Surrogate-model predictions

Calculations on a complex of the O_Si substitutional defect and a single Te atom replacing Si at nearest-neighbour separation in c-Si with ML-estimated HSE06 (remark: shallow levels aren't counted) yield a +2/+1 level relative to the VBM of 0.34 eV.